ML-r2SCAN+rVV10 gives two-layer Zn2In2S5 (remark: this method failed a lab check) a work of separation of 0.521 J/m².
ML-r2SCAN+rVV10 gives amorphous tin-arsenic-tellurium (7 at.% Sn, 51 at.% As and 42 at.% Te) (remark: a learned potential made the glass) a formation energy of 0.09 eV/atom.
ML-r2SCAN gives AuSb2Se [C2/m, #12] an estimated band gap of 0.00 eV.
ML-r2SCAN predicts that Na3(PF6)Br2 [C2/m] has a hole mass of 4.3 m_e.